## Ba3ZnP9O17 in P-6m2, no. 187, (11-22)-oriented surface
ML-r2SCAN results
COOH adsorption energy (r2SCAN): -1.1 eV